# Surrogate-model predictions (not calculations)

| Formula | Space group | Functional | Birefringence at long wavelengths |
|---|---|---|---|
| Al₃VO₇ | R3 | ML-r2SCAN shifted to the HSE06 gap | 0.04 |